# Estimates from a network trained on simulations for known or invented materials

Compound; Space group; System; Theory; Result
BaCO3; Pnma; -; ML-DFT-r2SCAN; average lattice thermal conductivity κ_L at 300 K without isotope scattering (Boltzmann transport equation, r2SCAN) 2.55 W/m·K
C₁₁H₈HgI₃N₃O; C2/m, no. 12; -; ML-r2SCAN+rVV10; average lattice thermal conductivity κ_L at 300 K without isotope scattering (Boltzmann transport equation, r2SCAN) 1.01 W/m·K
Cr1 Fr1 P2 S7; P6₃/m, no. 176; -; ML-DFT-r2SCAN; average lattice thermal conductivity κ_L at 300 K without isotope scattering (Boltzmann transport equation, r2SCAN) 1.18 W/m·K
Gd1 La1 O5 Si1; P2₁/c, no. 14; at 300 K; ML-DFT-r2SCAN; isotope-pure lattice thermal conductivity (LTC) 2.65 W/m·K
As1 In1 Se1 Zn1; R3m, no. 160; at 300 K; ML-r2SCAN+rVV10; isotope-pure lattice thermal conductivity (LTC) 9.7 W/m·K
In2 Mg1 O4; Fd3̄m, no. 227; -; ML-DFT-r2SCAN; average lattice thermal conductivity κ_L at 300 K without isotope scattering (Boltzmann transport equation, r2SCAN) 23.9 W/m·K
Be2 O1 S1; I4̄2d, no. 122; -; ML-DFT-r2SCAN; average lattice thermal conductivity κ_L at 300 K without isotope scattering (Boltzmann transport equation, r2SCAN) 79 W/m·K
Co1 Mg1 O12 Pt6; P2₁, no. 4; at 300 K; ML-r2SCAN+U; isotope-pure lattice thermal conductivity (LTC) 26.8 W/m·K
C7H8O5; C2/c; -; ML-DFT-r2SCAN; average lattice thermal conductivity κ_L at 300 K without isotope scattering (Boltzmann transport equation, r2SCAN) 1.64 W/m·K
Cl1 O1 Sc1; Pmmn, no. 59; at 300 K; ML-r2SCAN+U+rVV10; isotope-pure lattice thermal conductivity (LTC) 8.5 W/m·K
Mg1 O12 W4; P1, no. 1; at 300 K; ML-DFT-r2SCAN; isotope-pure lattice thermal conductivity (LTC) 7.7 W/m·K
AlCrO3; Pnma; at 300 K; ML-r2SCAN+U; isotope-pure lattice thermal conductivity (LTC) 18.4 W/m·K
Hf2TiO6; P42/mnm; -; ML-DFT-r2SCAN; average lattice thermal conductivity κ_L at 300 K without isotope scattering (Boltzmann transport equation, r2SCAN) 7.1 W/m·K
Se4 Sn1 Y2; Pnma, no. 62; at 300 K; ML-r2SCAN+rVV10; isotope-pure lattice thermal conductivity (LTC) 0.74 W/m·K
B3 Cl1 O4; P2/c, no. 13; at 300 K; ML-DFT-r2SCAN; isotope-pure lattice thermal conductivity (LTC) 4.2 W/m·K
Mg2HgBaSe4; I-42m; -; ML-r2SCAN+rVV10; average lattice thermal conductivity κ_L at 300 K without isotope scattering (Boltzmann transport equation, r2SCAN) 1.09 W/m·K
Ag2 Au1 Ta1 Te4; P4̄2m, no. 111; -; ML-DFT-r2SCAN; average lattice thermal conductivity κ_L at 300 K without isotope scattering (Boltzmann transport equation, r2SCAN) 1.97 W/m·K
P4ON6; Pnnm; at 300 K; ML-DFT-r2SCAN; isotope-pure lattice thermal conductivity (LTC) 28.3 W/m·K
Zr3MoN6; Cmc21; at 300 K; ML-DFT-r2SCAN; isotope-pure lattice thermal conductivity (LTC) 6.8 W/m·K
Li3TaO4; C2/m; at 300 K; ML-DFT-r2SCAN; isotope-pure lattice thermal conductivity (LTC) 2.84 W/m·K
As2 O23 Ra1 Rb9 Re3 Zn2; P1̄, no. 2; at 300 K; ML-DFT-r2SCAN; isotope-pure lattice thermal conductivity (LTC) 0.48 W/m·K
C₆H₈N₄S; C2/c, no. 15; -; ML-DFT-r2SCAN; average lattice thermal conductivity κ_L at 300 K without isotope scattering (Boltzmann transport equation, r2SCAN) 1.59 W/m·K
Sb3 Se6 Y1; Pmn2₁, no. 31; -; ML-DFT-r2SCAN; average lattice thermal conductivity κ_L at 300 K without isotope scattering (Boltzmann transport equation, r2SCAN) 0.86 W/m·K
Ba6 N6 O1 W2; R3̄, no. 148; at 300 K; ML-DFT-r2SCAN; isotope-pure lattice thermal conductivity (LTC) 1.36 W/m·K
K1 La1 Se5 Sn3; R3m, no. 160; at 300 K; ML-DFT-r2SCAN; isotope-pure lattice thermal conductivity (LTC) 0.80 W/m·K
C2 Pt1 Rb2; P3̄m1, no. 164; at 300 K; ML-DFT-r2SCAN; isotope-pure lattice thermal conductivity (LTC) 7.0 W/m·K
DyTaO4; P2/c; at 300 K; ML-DFT-r2SCAN; isotope-pure lattice thermal conductivity (LTC) 7.1 W/m·K
La2TaMn2CdSn2O14; P-4m2; at 300 K; ML-r2SCAN+U; isotope-pure lattice thermal conductivity (LTC) 3.7 W/m·K
Ba15Sr5As8S8; Ibam; -; ML-DFT-r2SCAN; average lattice thermal conductivity κ_L at 300 K without isotope scattering (Boltzmann transport equation, r2SCAN) 0.91 W/m·K
Fr1 Rb3 S2; P4̄m2, no. 115; at 300 K; ML-r2SCAN+rVV10; isotope-pure lattice thermal conductivity (LTC) 1.10 W/m·K
Cu1 Fe2 Ho3 S21 Sc6 Sn3; P1̄, no. 2; at 300 K; ML-DFT-r2SCAN; isotope-pure lattice thermal conductivity (LTC) 1.17 W/m·K
Cs2 Ge1 Hg1; Cmcm, no. 63; temperature: 300; ML-DFT-r2SCAN; average lattice thermal conductivity κ_L at 300 K without isotope scattering (Boltzmann transport equation, r2SCAN) 0.42 W/m·K